ML estimates (not simulated directly).

With ML-r2SCAN+rVV10, we obtain for YVO₄(100) (zircon structure) covered by Au(001) (remark: this method failed a lab check) an interfacial work of separation of 0.6 J/m².

With ML-DFT-r2SCAN, we obtain for Zr₂Si on top of 6H-SiC(0001̄) an interfacial energy γ of 1.6 J/m².

With ML-DFT-r2SCAN, we obtain for an isolated Si solute atom in bcc Ca a heat of solution ΔH_sol from the pure element of -0.4 eV.

With ML-r2SCAN+rVV10, we obtain for amorphous Sn50Mo31Ga19 oxide (remark: a learned potential made the glass) a Young's modulus of elasticity of 90 GPa.

Calculations on a-Si–Mg–O–N (24.4 at.% Si, 20.7 at.% Mg, 25.8 at.% O and 29.1 at.% N) with ML-r2SCAN+rVV10 (remark: a learned potential made the glass) yield a formation energy of -2.0 eV per atom.

With ML-DFT-PBEsol, we obtain for HoRhSi [Pnma] a ρ(300 K) of 48 micro-ohm cm.

Calculations on IrPd₃ [R3̄m] with ML-DFT-r2SCAN yield a plasma frequency ω_p of 6.4 eV.

With ML-r2SCAN+rVV10, we obtain for amorphous Sn44In30Ga26 oxide (remark: a learned potential made the glass) a formation energy of -1.8 eV per atom.

Calculations on the (011̄4) facet of Rh₂Ir₂Pt [P3̄m1] with ML-DFT-r2SCAN yield a specific surface energy of 2.3 J/m².

With ML-r2SCAN+rVV10, we obtain for a-GeAsTeSe (atomic ratio Ge:As:Te:Se = 36:21:22:21) (remark: a learned potential made the glass) a density (d) of 5.0 g/cc.

With ML-r2SCAN+rVV10, we obtain for AuGeP [P213] a plasma frequency ω_p of 1.3 eV.

With ML-DFT-r2SCAN, we obtain for the (010) facet of MnFe₃O₄ [Pmc2₁] a specific surface energy of 0.8 J/m².

With ML-DFT-r2SCAN, we obtain for LiAlMo₂O₈ [Imm2] a hole effective mass of 4 m0.

With ML-r2SCAN and r2SCAN+rVV10, we obtain for C₄H₅LiO₆ [P2₁] an ε(0) of 4.1.

With an ML model of a learned potential, we obtain for amorphous As31Ge15Se42S12 a mass per unit volume of 3.9 g/cc.

Calculations on Er₂Sn₂O₇ pyrochlore with ML-DFT-r2SCAN yield an average LTC at 300 K excluding isotope scattering, from r2SCAN Boltzmann transport calculations of 3.1 W/mK.

Calculations on Rb₂AgMnF₆ [Immm] with ML-r2SCAN+U and HSE06 yield a high-frequency dielectric constant ε_∞ of 2.5.

With ML-r2SCAN+rVV10, we obtain for C-terminated MoC(0001) (tungsten carbide structure) covered by Al₃Sc(111) (remark: this method failed a lab check) an interfacial work of separation of 5.4 J/m².

With ML-DFT-r2SCAN, we obtain for the Ni–Cr antisite pair in NiCr₂S₄ [C2/m] (charge: 0) a ΔE for site exchange of a nearby atom pair of 0.5 eV.

With an ML model of a dielectric-dependent hybrid + SOC, we obtain for BaTi0.5Ge0.5O3/CaHfO3 on Ca0.5Pb0.5HfO3(001) (remark: this method failed a lab check) a hole barrier from BaTi₀.₅Ge₀.₅O₃ into CaHfO₃ of 0.6 eV.

With ML-DFT-r2SCAN, we obtain for V₃N₂ [R3̄m] a predicted band-gap energy of 0.0 eV.

Calculations on V3Ni4SbP8O36 [P3] with ML-HSE06, on the structure from r2SCAN+U yield a high-frequency dielectric constant ε_∞ of 4.4.

With ML-r2SCAN+rVV10, we obtain for amorphous Ta56N33Ba11 oxide (remark: a learned potential made the glass) a Young's modulus of elasticity of 69 GPa.

Calculations on an aragonite-type NdBO₃(011)/rhombohedral ZnTiO₃(101̄4) stack with ML-r2SCAN+rVV10 with HSE06 band edges (remark: 4f levels left out) yield a hole barrier from NdBO₃ into ZnTiO₃ of 0.7 eV.